## HgSe₃Zn₂ (space group Cc), Al on the Zn site
ML-r²SCAN+rVV10 with HSE06 band edges results
remark: further charges may be stable
donor level (0/+) above Ev: 1.42 eV